Machine-learning estimates, not calculations

surrogate r²SCAN+rVV10 run on HoTe(100) [Fm3̄m]/GeTe(100) [Fm3̄m] interface (remark: this method failed a lab check: work of separation) finished: work of separation = 1.1 J/m²
surrogate r²SCAN+rVV10 run on I4/mmm NbPd3(001) on Pm-3m CsPbF3(100) (remark: this method failed a lab check: work of separation) finished: work of separation = 1.3 J/m²
surrogate r²SCAN+rVV10 run on RbLuS₂(101̄4) [R3̄m]/AgAlTe₂(110) [I4̄2d] interface finished: work of separation = 0.5 J/m²
surrogate r²SCAN+rVV10 run on Pm-3m TiTc(110) on P63/mmc WSe2(0001) (remark: this method failed a lab check: work of separation) finished: work of separation = 1.2 J/m²
surrogate r²SCAN+rVV10 run on Fe(110) [Im3̄m]/Nb₃Sn(100) [Pm3̄n] interface finished: work of separation = 3.9 J/m²
surrogate r²SCAN+rVV10 run on β-NaFeO2-type LiGaO₂(010) covered by K(110) (remark: this method failed a lab check: a work of adhesion's change between two substrates) finished: work of separation = 0.7 J/m²
surrogate r²SCAN+rVV10 run on GeTe(110) [Fm3̄m]/SnF₃(111) [Fm3̄m] interface finished: work of separation = 0.2 J/m²
surrogate r²SCAN+rVV10 run on LaBi(100) [Fm3̄m]/SnSe₂(0001) [P3̄m1] interface (remark: this method failed a lab check: work of separation) finished: work of separation = 0.9 J/m²
surrogate r²SCAN+rVV10 run on P63/mmc Sr(0001) on Pnnm Pd2B(010) finished: work of separation = 2.3 J/m²
surrogate r²SCAN+rVV10 run on PtGe(001) [Pnma]/PdGe(011) [Pnma] interface finished: work of separation = 2.5 J/m²
surrogate r²SCAN+rVV10 run on Nb₃Ge(110) [Pm3̄n]/BiSe₂(100) [C2/m] interface (remark: this method failed a lab check: work of separation) finished: work of separation = 3.5 J/m²
surrogate r²SCAN+rVV10 run on Si₂N₂O(010) [Cmc2₁]/Ca₂Ge(100) [Pnma] interface finished: work of separation = 2.5 J/m²
surrogate r²SCAN+rVV10 run on C40-type TaSi₂(101̄1) covered by Cu₃Au(111) (remark: this method has passed no lab check, and failed one on pairs that react) finished: work of separation = 3 J/m²
surrogate r²SCAN+rVV10 run on Fd-3m C(111) on F-43m InP(100) finished: work of separation = 2.6 J/m²
surrogate r²SCAN+rVV10 run on P-3m1 Sc2C(01-11) on Fm-3m LaSb(100) finished: work of separation = 1.4 J/m²
surrogate r²SCAN+rVV10 run on BaO-terminated cubic perovskite-type BaTiO₃(001) covered by Ir(001) (remark: this method failed a lab check: a work of adhesion's change between two substrates) finished: work of separation = 1 J/m²